Estimates from a network trained on simulations for materials that may not exist.

La–Al–Hf–O glass (17.1 at.% La, 11.4 at.% Al, 9.5 at.% Hf and 61.9 at.% O) by ML-r2SCAN meta-GGA (remark: a learned potential made the glass) => static dielectric constant 19.0
Cr1 Cs2 Rh1 S4 in C2/c, no. 15, (001) surface by ML-r2SCAN+rVV10 => ionization potential 3.22 eV
Cu2 Nb1 Zn1 in P4/mmm, no. 123 by ML-rev-vdW-DF2 => estimated band gap 0.00 eV
F7 Th1 Tl3 in Cm, no. 8 by ML-r2SCAN+rVV10 => electron effective mass 0.86 m_e
Si2 Sr1 in Pnma, no. 62 by ML-r2SCAN meta-GGA => electronic permittivity by r2SCAN 10.8
Ga17 Ge13 P1 Pd1 in Pm, no. 6 by ML-r2SCAN meta-GGA => estimated band gap 0.00 eV
C4 Ru1 Ti3 in Immm, no. 71, Ru–Ti exchange defect, charge: 0 by ML-r2SCAN meta-GGA => energy to exchange two nearby atoms 0.48 eV
C18H32ZnN6As8 in C2 by ML-r2SCAN+rVV10 => bulk modulus 11.0 GPa